Compound, Symmetry, System, Theory, E_vac − E_VBM [eV]
B2 barium selenide (111), -, from the bulk band edges, ML-r2SCAN+rVV10, 4.1
BaO4PTl (0001), No. 156, from the bulk band edges, ML-DFT-HSE06, 5.6
N3Sr2Ta (010), No. 15, from the bulk band edges, ML-DFT-r2SCAN, 2.6
CsH6IrMn (11-20), No. 156, from the bulk band edges, ML-DFT-HSE06, 5.0
MgNa4P2 (0001), No. 166, from the bulk band edges, ML-r2SCAN+rVV10, 3.1
orthorhombic zirconium molybdate (010), -, from the bulk band edges, ML-DFT-HSE06, 10.4
Fr2Nb2O7Ra (201), No. 12, from the bulk band edges, ML-DFT-r2SCAN, 4.2
Ba2Fe2Ni7O21V2 (122), No. 2, from the bulk band edges, ML-r2SCAN+U, 6.0
Mg3NbO5 (10-10), No. 150, from the bulk band edges, ML-DFT-HSE06, 4.0
GeSi (110), No. 216, from the bulk band edges, ML-DFT-HSE06, 5.2
lead metaniobate (11-26), No. 160, from the bulk band edges, ML-DFT-HSE06, 7.7
Sr2SnS3, Cmc21, "(221) surface, from the bulk band edges", ML-DFT-r2SCAN, 4.1
Cu2O3Pd (110), No. 15, from the bulk band edges, ML-r2SCAN+U, 5.5
C8N8Ni2Re (211), No. 140, from the bulk band edges, ML-DFT-HSE06, 6.7
Ba24RuV7O40, I-4m2, "(116) surface, from the bulk band edges", ML-r2SCAN+U, 2.1
copper metasilicate (10-14), No. 148, from the bulk band edges, ML-DFT-r2SCAN, 7.1